YPd3Bi2 (space group Cmmm, No. 65)
functional: ML-r2SCAN
interband part of Im ε(ω) at a photon energy of 1.25 eV: 28.3

HfB2(10-11) with a TaGe2(10-10) overlayer
functional: ML-r2SCAN+rVV10
shortest nearest-neighbor distance across the interface: 2.16 Å

SrLaSi4N7 (space group P6_3mc, No. 186)
functional: ML-HSE06
ρ: 4.40 g/cm3

Ca2MgS3 (space group Immm, No. 71)
functional: ML-r2SCAN+rVV10
dE_g/dP: -34 meV/GPa

Ca3Mg9Mo4O24 (space group P-1)
functional: ML-r2SCAN
ΘD from the first moment of the phonon DOS: 736 K

BiZr4N5 (space group I4/m, No. 87)
functional: ML-r2SCAN
reflectivity at 450 nm: 34.1 %

Sr5(BO3)3Cl (space group C222_1, No. 20)
functional: ML-r2SCAN
largest longitudinal open-circuit electric field per unit uniaxial stress: 56 mV m/N

La3Mg7Zn4 (space group Imm2, No. 44)
functional: ML-r2SCAN
minimum principal-axis bare plasma energy ħω_p,min: 2.34 eV

MnF3 (space group P4_2/mnm, No. 136)
functional: ML-r2SCAN+U
separation of the two highest valence bands in the VBM spin channel: 0.066 eV

YBO3 (space group C2/c, No. 15), absolute temperature 300 K
functional: ML-r2SCAN
wavenumber below which vibrational modes carry 50% of the heat current: 74.0 cm⁻¹

Nb2TiO6 (space group P4_2/mnm, No. 136)
functional: ML-r2SCAN+U
stiffness coefficient c33: 406 GPa

Mg2Zn14SeS7O8 (space group I-42d)
functional: ML-r2SCAN
max. coupling kt²: 0.96 %

Cd7Br2F12 (space group P-6), at 300 K
functional: ML-r2SCAN
lattice heat diffusivity: 0.52 mm²/s

Ba2SiSb4 (space group I-42d, No. 122), absolute temperature 300 K
functional: ML-r2SCAN
phonon thermal conductivity κph in grains of size 100 nm: 0.55 W/m·K

SrPd2(PO4)2 (space group Fddd), at 300 K
functional: ML-r2SCAN
wavenumber below which vibrational modes carry 90% of the heat current: 139 cm⁻¹

Hf4Xe3O10F14 (space group P-1, No. 2)
functional: ML-r2SCAN+rVV10
hole density-of-states effective mass: 10.7 m₀

Sc3Ni3Al (space group Cmcm, No. 63)
functional: ML-r2SCAN
minimum principal-axis bare plasma energy ħω_p,min: 2.21 eV

Mg2DySbO6 (space group P2_1/c, No. 14)
functional: ML-r2SCAN
electronic polarisability: 13.0 Å³ per formula unit

Zn2FeTi2Mo(PO4)6 (space group P1)
functional: ML-r2SCAN+U
energy of the lowest non-ferromagnetic order relative to the ferromagnetic state: -1 meV per magnetic atom

ZrZnFeRuS8 (space group P-1)
functional: ML-r2SCAN+U and HSE06
R (below Eg): 0.262

Au5CaAs (space group P4/mmm, No. 123)
functional: ML-r2SCAN
reflectivity at 550 nm: 62.1 %

cation-ordered orthorhombic ZnTiN2, Ti-site Mn (Mn_Ti)
functional: ML-r2SCAN, against HSE06's band edges
ionization energy of the deepest defect level, measured from the nearer band edge: 1.40 eV

V2Pd8Si (space group Immm)
functional: ML-r2SCAN
interband part of Im ε(ω) at a photon energy of 0.5 eV: 63

LaLuIr4 (space group F-43m)
functional: ML-r2SCAN
Young modulus: 195 GPa

Ba3W2N6 (space group Imm2, No. 44)
functional: ML-r2SCAN
maximum harvesting FOM (e31,f)²/(ε_0ε_r): 27.23 GPa

MgGeWO6 (space group P-31c, No. 163)
functional: ML-r2SCAN
vibrational free energy at 600 K: -24 meV per atom

Mg3HgOsSe6 (space group P-1)
functional: ML-r2SCAN+rVV10
vibrational free energy at 1000 K: -426 meV per atom

a-(ZnO)0.55(GeO2)0.29(TiO2)0.16
functional: ML-r2SCAN with HSE06's shift
remark: a learned potential made the glass; this method failed a lab check
refractive index (633 nm): 1.959

TlCl(110) deposited on MgO(100)
functional: ML-r2SCAN+rVV10 with HSE06 band edges
CBM of TlCl relative to MgO: -4.04 eV

V3CrRu4 (space group Pmmm, No. 47)
functional: ML-r2SCAN
minimum principal-axis bare plasma energy ħω_p,min: 3.58 eV

Cs3Rh2Cl9 (space group P6_3/mmc, No. 194), absolute temperature 300 K
functional: ML-r2SCAN+rVV10
coherence contribution to lattice thermal conductivity in percent: 14.5

ZnGa4Al7 (space group P-3m1, No. 164), neutral Al vacancy (V_Al), Al-rich
functional: ML-r2SCAN
unrelaxed defect formation energy: 0.505 eV